amorphous silicon-boron-carbon-nitrogen (6 at.% Si, 33 at.% B, 37 at.% C and 24 at.% N, ρ = 2.765 g/cm³) | ML-r2SCAN+rVV10 (remark: a learned potential made the glass) | formation energy: -0.13 eV/atom